Surrogate-model predictions

| Crystal | Method | Remark | Work of separation [J/m²] |
|---|---|---|---|
| ZrB2(0001) [P6/mmm] deposited on Nb2AlC(0001) [P6_3/mmc] | estimated r2SCAN+rVV10 | - | 8.35 |
| Bi2MgO6(100) [P4_2/mnm] deposited on HfO2(001) [Pbca] | estimated r2SCAN+rVV10 | - | 2.01 |
| P63/mmc Zr(0001) on R-3c AlF3(0001) | estimated r2SCAN+rVV10 | this method failed a lab check: work of separation | 1.63 |
| P63/mcm Zr5Ge3(10-10) on I4/m Nb5Se4(100) | estimated r2SCAN+rVV10 | - | 1.6 |
| Au(110) [Fm-3m] deposited on BaTiO3(210) [P4mm] | estimated r2SCAN+rVV10 | this method failed a lab check: work of separation | 1.12 |
| V5Si3(100) [I4/mcm] deposited on TaTe4(100) [P4/mcc] | estimated r2SCAN+rVV10 | - | 2.7 |
| Cu(001)/Si-terminated Ti3SiC2(0001) interface | estimated r2SCAN+rVV10 | this method has passed no lab check, and failed one on pairs that react | 3.35 |
| TmMg(110) [Pm-3m] deposited on NbRuSb(100) [F-43m] | estimated r2SCAN+rVV10 | this method failed a lab check: work of separation | 2.78 |
| R-3m KErS2(0001) on Fm-3m Na2Se(111) | estimated r2SCAN+rVV10 | - | 0.49 |
| MoP(0001) [P-6m2] deposited on TaTe2(20-1) [C2/m] | estimated r2SCAN+rVV10 | - | 2.17 |
| Pnma NiSi(001) on Pbcm CaNb2O4(011) | estimated r2SCAN+rVV10 | this method failed a lab check: work of separation | 2.51 |
| MnPd(001) [P4/mmm] deposited on HfTe3(001) [P2_1/m] | estimated r2SCAN+rVV10 | - | 1.96 |
| Er(0001) [P6_3/mmc] deposited on Li2S(111) [Fm-3m] | estimated r2SCAN+rVV10 | this method failed a lab check: work of separation | 0.84 |
| CoAl(110)/SrMoO4(112) interface | estimated r2SCAN+rVV10 | this method failed a lab check: a work of adhesion's change between two substrates | 0.87 |
| Ag(111) [Fm-3m] deposited on Ni3P(101) [I-4] | estimated r2SCAN+rVV10 | - | 2.22 |
| Zr(0001) [P6_3/mmc] deposited on Zr2InN(0001) [P6_3/mmc] | estimated r2SCAN+rVV10 | - | 3.88 |
| Pmmn TaNi3(100) on P63/mmc Cd(0001) | estimated r2SCAN+rVV10 | - | 2.49 |
| P-6m2 GaSe(0001) on C2/c GdNbO4(110) | estimated r2SCAN+rVV10 | - | 0.35 |
| Ca(111) [Fm-3m] deposited on Pr2O3(0001) [P-3m1] | estimated r2SCAN+rVV10 | this method failed a lab check: work of separation | 1.38 |
| Rh(001)/B-terminated MoB2(0001) interface | estimated r2SCAN+rVV10 | this method has passed no lab check, and failed one on pairs that react | 5.15 |
| TiGe2(010) [Fddd] deposited on WS2(0001) [P6_3/mmc] | estimated r2SCAN+rVV10 | this method failed a lab check: work of separation | 0.33 |
| P63/mmc Zr(0001) on P6/mmm SrPd5(10-10) | estimated r2SCAN+rVV10 | - | 4.83 |
| Ag(100) [Fm-3m] deposited on Ni3Se2(01-12) [R32] | estimated r2SCAN+rVV10 | - | 0.94 |
| TlI(010) [Cmcm] deposited on AlF3(01-12) [R-3c] | estimated r2SCAN+rVV10 | - | 0.24 |
| Al3Sc(111) on TiC(110) (rock salt structure) | estimated r2SCAN+rVV10 | this method has passed no lab check, and failed one on pairs that react | 4.02 |
| Zr2Se(010) [Pnnm] deposited on ZrNi3(10-11) [P6_3/mmc] | estimated r2SCAN+rVV10 | - | 4.1 |
| P-6m2 WN(0001) on Fm-3m PbSe(111) | estimated r2SCAN+rVV10 | this method failed a lab check: work of separation | 1.28 |
| ZnS(110) [F-43m] deposited on BaSrTi2O6(110) [I4mm] [perovskite (100)] | estimated r2SCAN+rVV10 | - | 0.58 |
| NbP(101) [I4_1md] deposited on V2AlC(0001) [P6_3/mmc] | estimated r2SCAN+rVV10 | - | 4.52 |
| ThIr5(10-10) [P6/mmm] deposited on SiC(110) [F-43m] | estimated r2SCAN+rVV10 | this method failed a lab check: work of separation | 3.78 |
| Pm-3m LiTl(111) on R-3m BaSiF6(11-20) | estimated r2SCAN+rVV10 | this method failed a lab check: work of separation | 0.67 |
| TaS3(10-2) [P2_1/m] deposited on TaAs(001) [I4_1md] | estimated r2SCAN+rVV10 | - | 2.56 |